Estimates for ideal, clean interfaces

film of Ru4Si3(001) on MgO(100); surrogate r2SCAN+rVV10 (remark: this method failed a lab check: work of separation); W_sep 0.92 J/m^2